Estimates, from a fitted model

ML-estimated volume per atom [Å³]
V5PB2 11.0
LiH2CSeCl3O4 16.0
CoFeNiS4 15.2
ZnSn2H6Ru3O14 9.8
Na6RuS4 22
CsAuSe2 32
KLiMnSi4O10 13.4
Cs2AgH8SbC2F6 14.5